Estimates, from a fitted model

# ML-estimated thermal conductivity k [W m⁻¹ K⁻¹]; ML-estimated highest Γ-point phonon frequency [cm^-1]; ML-estimated formation energy [eV/atom]
CaCO2 | 5.4 1540 -2.29
CdCl | 1.27 232 -0.98
TlIrSe2 | 1.77 217 -0.39
Mg2Bi2Pd | 15.4 222 -0.43
AgBiOTe | 0.61 367 -0.60
R3 BaGa2ZrSe6 | 0.61 294 -1.34
BaIn4O7 | 3.98 678 -2.11
YbMg2Y2 | 17.4 208 -0.12